| Crystal | Symmetry | System | Theory | Result |
|---|---|---|---|---|
| intermetallic Sc₃PtAu₂Mg₃ | P6̄2m | - | ML-DFT (r2SCAN) | elastic constant (C12) 77 GPa |
| intermetallic Hf₃Mn₂Co | P4/mmm | - | ML-DFT (r2SCAN) | sunlight absorbed by an opaque piece 46 % |
| Pd5PtZn2 | R3m | - | ML-DFT (r2SCAN) | interband ε2 (2 eV) 18 |
| intermetallic Ca₂Cu₃Ni₄Al | P4̄m2 | - | ML-DFT (r2SCAN) | universal anisotropy index 0.5 |
| yttrium hafnium fluoride YHfF₇ | P2₁ | - | ML-DFT (r2SCAN) | birefringence 0.01 |
| Sr6Y2Zr2UO16 | P-1 | - | ML-r²SCAN shifted to the HSE06 gap | estimated onset above band gap 0.60 eV |
| gallium tin telluride Ga₂SnTe | R3m | - | ML-r²SCAN+rVV10 | Debye temperature 231 K |
| silver yttrium hafnium sulfide Ag₄Y₃HfS₈ | R3̄m | - | ML-DFT (r2SCAN) | reflectance (650 nm) 20 % |
| NiV2O6 | P-1 | - | ML-r²SCAN+U | density 4.3 g/cm³ |
| Ba3BRhO6 | R-3c | at 300 K | ML-DFT (r2SCAN) | frequency below which heat is carried (50%) 55 cm-1 |
| HfSi4Sn | I-42d | - | ML-DFT (r2SCAN) | permittivity at 633 nm (ε2) 28 |
| MnGeB₂Os | R3̄m | - | ML-DFT (r2SCAN) | least unscreened plasma energy over polarisations 2.0 eV |